non-crystalline Si32N17O8H43 (2.362 g/cm3) by ML-r²SCAN (remark: a learned potential made the glass) -> total dielectric constant (electronic + ionic) 6.82
glassy Ta₀.₄₆Zr₀.₃₃Ti₀.₂₁O₂.₂₃ by ML-r2SCAN+rVV10 (remark: a learned potential made the glass) -> density 6.40 g/cm³
SrZnOTe in P212121, orthorhombic by ML-r²SCAN -> incompressibility 48.4 GPa
a-Ho2O3 on a gallium nitride substrate by ML-r2SCAN with hybrid band edges (remark: a learned potential made the glass; this method failed a lab check; 4f levels left out) -> CBM of Ho2O3 relative to GaN 1.23 eV
TaAlTl2WO10(100) slab in C2/m, monoclinic by ML-r²SCAN -> valence band maximum below the vacuum level 7.22 eV
Nb11W in Immm, orthorhombic by ML-r²SCAN -> predicted VBM–CBM gap 0.00 eV
non-crystalline Ga9Sb11Se6S74 by an ML model of a learned potential -> density 2.99 g/cm³
WMoO6(10-11) slab in P-6, hexagonal by ML-r2SCAN+rVV10 -> valence band maximum below the vacuum level 8.51 eV
MgInPuCl6 in P-1, triclinic by ML-r2SCAN+rVV10 -> predicted VBM–CBM gap 1.02 eV
PbWSiN4 in P63, Mg on Pb's site by ML-HSE06 (remark: further charges may be stable) -> ε(+/0) − Ev 0.32 eV
Cu3Ni4ScO12 in Im-3, cubic, Va_O^{×} center, O-rich limit by ML-r²SCAN -> formation energy E_f 1.62 eV
zirconium pentatelluride (010) [Cmcm]/calcium fluoride (110) [Fm-3m] interface by ML-r2SCAN+rVV10 with HSE06 band edges (remark: this method failed a lab check) -> n-type Schottky barrier height 5.04 eV